{"formula": "Sr6Bi2AsS", "sg": "P21/c", "xc": "ML-PBEsol+SOC", "electron-phonon resistivity at 300 K [uOhm cm]": 116}
{"formula": "BaGa8Pd9", "sg": "Pm-3m", "xc": "ML-r2SCAN", "electron-phonon resistivity at 300 K [uOhm cm]": 29.4}
{"formula": "Bi2Se", "sg": "Cmcm", "xc": "ML-PBEsol+SOC", "electron-phonon resistivity at 300 K [uOhm cm]": 49}
{"formula": "Y3Si5", "sg": "Fdd2", "xc": "ML-r2SCAN", "electron-phonon resistivity at 300 K [uOhm cm]": 77}